ML-r²SCAN and r²SCAN+rVV10 gives La3ScTe6 in Pnnm, No. 58 a static εr of 21.
ML-r²SCAN with hybrid band edges predicts that the a-Ho0.6Si0.4N1.13/GaN interface (remark: a learned potential made the glass; this method failed a lab check; 4f levels left out) has a conduction band discontinuity ΔEc (positive if higher in Ho0.6Si0.4N1.13) of 0.8 eV.
ML-DFT (r2SCAN) predicts that NdNi3Sb2 in C2/m, No. 12 has a modulus of rigidity (G) of 43 GPa.
ML-hybrid DFT (HSE06) gives Mg24Ga4Bi3Sb9 in Pbam, No. 55 an electronic dielectric constant of 15.
ML-DFT (r2SCAN) gives YZr3Sc3Zn14Cu6Pt6 in P1, No. 1 a ħω_p of 3.0 eV.
ML-DFT (r2SCAN) gives the largely disordered Tc3Pb/a-ZrO2 interface (remark: a learned potential made the glass) an unrelaxed work of separation of 1.0 J m-2.
ML-hybrid DFT (HSE06) predicts that N51S in R3 has an estimated Eg of 1.9 eV.
ML-DFT (r2SCAN) predicts that the (20-1) surface of Ti9N7 in C2/m, No. 12 has a WF of 3.3 eV.
ML-r²SCAN+rVV10 with HSE06 band edges predicts that Fm-3m Ca(111) on P-3m1 ZrSe2(0001) (remark: this method failed a lab check) has an n-type Schottky barrier height of 0.1 eV.
ML-r²SCAN with HSE06 band edges predicts that Ta2Co on CdSe(0001) (remark: this method failed a lab check) has an n-type Schottky barrier height of -0.5 eV.
ML-r²SCAN with HSE06 band edges predicts that the interface between TaNi3 and diamond(110) (remark: this method failed a lab check) has an n-type Schottky barrier height of 4.4 eV.
ML-DFT (r2SCAN) predicts that Sc5Ni2BPt2 in Pmmm has a bulk modulus K of 122 GPa.